Neural-network predictions for possibly hypothetical materials

orthorhombic NbHfB(021) slab [Cmcm] | ML-r²SCAN+rVV10 | surface energy 2.9 J/m2
orthorhombic Y2La2Ge2O(103) slab [Immm] | ML-r2SCAN meta-GGA | surface energy 1.0 J/m2